{"formula": "Pa-3 CuS2 (100)/Pnma TiSi (210)", "xc": "ML-r2SCAN+rVV10", "remark": "this method failed a lab check", "work of separation W_sep [J m⁻²]": 1.7}
{"formula": "LaZnPO", "sg": "P4/nmm", "case": "(210) surface", "xc": "an ML model of the study of adsorption in HSE06+D4 (starting from r2SCAN's structures)", "E_ads of OH (HSE06+D4) [eV]": 0.0}
{"formula": "ordered LiSn0.5Ge0.5S2", "sg": "#8", "xc": "ML-HSE", "clamped-ion dielectric permittivity ε(∞)": 6.0}
{"formula": "C3GaLi2", "sg": "#164", "case": "neutral Ga vacancy defect, gallium-rich environment", "xc": "ML-r²SCAN", "ΔEf [eV]": 1.3}
{"formula": "Zr2CaYbSb2", "sg": "P-4m2", "xc": "ML-HSE", "predicted VBM–CBM gap [eV]": 0.0}
{"formula": "stack with a mixed oxide of barium (50%) and beryllium (50%) between amorphous SiO2 and amorphous HfO2", "xc": "ML-r²SCAN", "remark": "a learned potential made the glass; this method failed a lab check; the HfO2 is largely crystalline", "ΔVT [V]": -0.83}
{"formula": "MgO30Ti12Zn5", "sg": "#6", "xc": "ML-r²SCAN", "rigidity modulus [GPa]": 62}
{"formula": "CsCuP2Rb4", "sg": "#194", "xc": "ML-r2SCAN+rVV10", "formation energy [eV/atom]": -0.4}
{"formula": "RaCaCoSbO6", "sg": "C2/m", "xc": "ML-r2SCAN+U", "effective mass of electrons [m_0]": 16}
{"formula": "Fm-3m Ar (111) on a Pm-3m BaSnO3 (100) substrate, lattice match 2", "xc": "ML-r2SCAN+rVV10 with HSE06 band edges", "band offset VBM(Ar) − VBM(BaSnO3) [eV]": -4.6}
{"formula": "CdEr2PbS5", "sg": "#216", "xc": "ML-HSE", "remark": "4f levels left out", "predicted VBM–CBM gap [eV]": 2.4}
{"formula": "ordered Sc0.125Ga0.875N", "sg": "#8", "case": "Eu substitutional on Ga", "xc": "ML-DD-RSH-CAM", "remark": "further charges may be stable", "(+/0) level relative to the valence band maximum [eV]": 0.5}
{"formula": "Co3Th5", "sg": "#193", "xc": "ML-r²SCAN", "plasma energy ħω_p [eV]": 3.1}
{"formula": "Si (111) covered by MoN, with N segregated at the interface", "xc": "ML-r2SCAN with HSE06 band edges", "remark": "this method failed a lab check", "n-SBH [eV]": 0.5}
{"formula": "B9MgN(0001) surface", "sg": "#166", "case": "from the bulk band edges", "xc": "ML-HSE", "E_vac − E_VBM [eV]": 5.5}
{"formula": "ScCrGa4IrRu3", "sg": "P21/m", "case": "(100) surface", "xc": "ML-r2SCAN+rVV10", "surface energy [J m⁻²]": 2.0}